Estimated by a model fitted to DFT

{"formula": "film of NbO(100) (Pm-3m) on VN(100) (Fm-3m)", "xc": "estimated r²SCAN+rVV10", "work of separation [J/m²]": 3.77}
{"formula": "film of Mo(100) (Im-3m) on CuInS2(110) (I-42d)", "xc": "estimated r²SCAN+rVV10", "remark": "this method failed a lab check: work of separation", "work of separation [J/m²]": 2.78}
{"formula": "film of Na2O(110) (Fm-3m) on Cu2ZnGeS4(001) (I-42m)", "xc": "estimated r²SCAN+rVV10", "work of separation [J/m²]": 0.91}
{"formula": "film of BaZnOS(011) (Cmcm) on BiCuS2(100) (Pnma)", "xc": "estimated r²SCAN+rVV10", "work of separation [J/m²]": 0.81}
{"formula": "film of PrH2(110) (Fm-3m) on CrB(010) (Cmcm)", "xc": "estimated r²SCAN+rVV10", "work of separation [J/m²]": 2.83}
{"formula": "film of HfGe2(001) (Cmcm) on Pd(110) (Fm-3m)", "xc": "estimated r²SCAN+rVV10", "work of separation [J/m²]": 3.89}
{"formula": "film of TaN(10-10) (P-6m2) on ZrSi2(021) (Cmcm)", "xc": "estimated r²SCAN+rVV10", "work of separation [J/m²]": 1.34}
{"formula": "film of Ta2Ni(110) (I4/mcm) on KLaO2(0001) (R-3m)", "xc": "estimated r²SCAN+rVV10", "remark": "this method failed a lab check: work of separation", "work of separation [J/m²]": 0.59}